Machine-learning estimates, not calculations

cubic diamond (carbon), Si$_{\mathrm{C}}$-Zn$_{\mathrm{C}}$ pair
functional: ML-predicted HSE06
remark: shallow levels aren't counted
transition level above valence band (0/-1): 3.78 eV

beta-Ga2O3 [C2/m], As on Ga's site next to interstitial H
functional: ML-HSE06
binding energy (positive if they attract) (Fermi level at the conduction band's bottom): 0.44 eV

ordered crystalline IGZO [P2/m], migration of the Ta interstitial, charge state +3
functional: ML-predicted r2SCAN
migration barrier: 1.1 eV

wurtzite GaN [P63mc], Be on Ga's site next to Na on Ga's site
functional: surrogate HSE06
remark: shallow levels aren't counted
transition level above valence band (0/-1): 0.95 eV

4H-silicon carbide [P6$_{3}$mc], Cl$_{\mathrm{Si}}$-F$_{\mathrm{C}}$ pair
functional: estimated HSE06
binding energy (positive if they attract) (Cl_Si(+2) + F_C(+2) → Cl_Si–F_C(+4)): 0.82 eV

c-boron arsenide, Nb$_{\mathrm{B}}$-B$_{\mathrm{i}}$ pair
functional: estimated HSE06
binding energy (positive if they attract) (Nb_B(0) + B_i(0) → Nb_B–B_i(0)): 1.49 eV

zinc selenide (ZnSe), migration of the Ru interstitial, charge state 0
functional: estimated r2SCAN
migration barrier: 0.84 eV

hexagonal boron nitride, Sn$_{\mathrm{B}}$-Ta$_{\mathrm{B}}$ pair
functional: ML-HSE06
binding energy (positive if they attract) (Fermi level at mid-gap): 0.81 eV

SiGe [F-43m], Ag migration by the interstitial mechanism, ordered zinc-blende, charge 0
functional: ML-estimated HSE06
migration barrier: 0.5 eV

germanium (Ge), migration of the Mg$_{\mathrm{Ge}}$–V$_{\mathrm{Ge}}$ pair, charge state -2
functional: estimated r2SCAN
migration barrier: 1.19 eV

tetragonal strontium titanate [I4/mcm], C$_{\mathrm{O}}$-P$_{\mathrm{Sr}}$ pair
functional: estimated HSE06
remark: shallow levels aren't counted
transition level above valence band (+1/-1): 2.92 eV

cubic yttrium oxide [Ia$\bar{3}$], Na$_{\mathrm{Y}}$-O$_{\mathrm{i}}$ pair
functional: ML-estimated HSE06
binding energy (positive if they attract) (Na_Y(-1) + O_i(0) → Na_Y–O_i(-1)): 1.01 eV

monoclinic hafnium oxide [P2$_{1}$/c], Li$_{\mathrm{Hf}}$-Cu$_{\mathrm{i}}$ pair
functional: surrogate HSE06
remark: shallow levels aren't counted
transition level above valence band (+1/0): 0.85 eV

HfSiO4 [I41/amd], Sn on Hf's site next to Zn on Hf's site
functional: ML-HSE06
binding energy (positive if they attract) (Sn_Hf(0) + Zn_Hf(0) → Sn_Hf–Zn_Hf(0)): 0.14 eV

silicon (Si), Se$_{\mathrm{Si}}$-Na$_{\mathrm{i}}$ pair
functional: estimated HSE06
binding energy (positive if they attract) (between neutral defects): 0.57 eV

cubic Sc2O3 [Ia-3], K on Sc's site next to Re on Sc's site
functional: ML-HSE06
binding energy (positive if they attract) (K_Sc(0) + Re_Sc(+3) → K_Sc–Re_Sc(+3)): 0.38 eV

indium phosphide (InP), As$_{\mathrm{In}}$-Si$_{\mathrm{In}}$ pair
functional: surrogate HSE06
remark: shallow levels aren't counted
transition level above valence band (+2/+1): 0.54 eV

anatase (titanium dioxide), Fe$_{\mathrm{Ti}}$-F$_{\mathrm{i}}$ pair
functional: ML-predicted HSE06
binding energy (positive if they attract) (Fe_Ti(+1) + F_i(+1) + h⁺ → Fe_Ti–F_i(+3)): 0.07 eV

CuAu-type In$_{0.5}$Ga$_{0.5}$As, N$_{\mathrm{As}}$-Si$_{\mathrm{In}}$ pair, an ordered alloy
functional: ML-predicted HSE06
binding energy (positive if they attract) (Fermi level at mid-gap): -0.18 eV

gallium phosphide (GaP), Nb$_{\mathrm{Ga}}$-S$_{\mathrm{P}}$ pair
functional: ML-predicted HSE06
remark: shallow levels aren't counted
transition level above valence band (+1/0): 1.65 eV

β-silicon nitride, In$_{\mathrm{Si}}$-Si$_{\mathrm{N}}$ pair
functional: surrogate HSE06
remark: shallow levels aren't counted
transition level above valence band (+3/+2): 1.04 eV

θ-alumina [C2/m], migration of the Cu interstitial, charge state +2
functional: estimated HSE06
migration barrier: 0.34 eV

fluorite-type calcium fluoride [Fm$\bar{3}$m], migration of the Be$_{\mathrm{Ca}}$–V$_{\mathrm{Ca}}$ pair, charge state -2
functional: ML-predicted r2SCAN
migration barrier: 1.42 eV

alpha-quartz SiO2 [P3221], B on Si's site next to Hf on Si's site
functional: ML-predicted HSE06
remark: shallow levels aren't counted
transition level above valence band (+1/0): 0.33 eV

tungstenite (tungsten disulfide) [P6$_{3}$/mmc], In$_{\mathrm{W}}$-Mo$_{\mathrm{W}}$ pair
functional: ML-predicted HSE06
binding energy (positive if they attract) (In_W(-1) + Mo_W(0) → In_W–Mo_W(-1)): -0.15 eV

2H-molybdenum disulfide, pair made of S-site F and an interstitial vanadium atom
functional: ML-predicted HSE06
remark: shallow levels aren't counted
transition level below conduction band (+2/+1): 1.04 eV

rutile SnO2 [P42/mnm], Ca on Sn's site next to Nb on Sn's site
functional: ML-predicted HSE06
remark: shallow levels aren't counted
transition level above valence band (0/-1): 0.85 eV

monoclinic ordered Hf$_{0.5}$Zr$_{0.5}$O$_{2}$ [Pc], Al$_{\mathrm{Zr}}$-W$_{\mathrm{Hf}}$ pair, an ordered alloy
functional: estimated HSE06
binding energy (positive if they attract) (Al_Zr(-1) + W_Hf(+1) → Al_Zr–W_Hf(0)): 0.39 eV

monoclinic zirconia [P2$_{1}$/c], migration of the Ca$_{\mathrm{Zr}}$–V$_{\mathrm{Zr}}$ pair, charge state -6
functional: estimated r2SCAN
migration barrier: 2.32 eV

aluminum nitride (AlN), As$_{\mathrm{Al}}$-Li$_{\mathrm{Al}}$ pair
functional: ML-estimated HSE06
binding energy (positive if they attract) (Fermi level at the valence band's top): 0.09 eV

bixbyite indium oxide, Si$_{\mathrm{In}}$-N$_{\mathrm{i}}$ pair
functional: ML-HSE06
binding energy (positive if they attract) (Si_In(+1) + N_i(-1) → Si_In–N_i(0)): 1.46 eV

aluminum arsenide (AlAs), C$_{\mathrm{As}}$-S$_{\mathrm{As}}$ pair
functional: surrogate HSE06
binding energy (positive if they attract) (C_As(-1) + S_As(+1) → C_As–S_As(0)): 0.36 eV